Rough figures, taken from calculations and perturbed at random

approximate HSE gives Mg on Hf's site next to W on Hf's site in monoclinic HfO2 [P21/c] (remark: the host may rearrange around Mg_Hf–W_Hf(+2)) a transition level above valence band (+2/0) of 0.72 eV.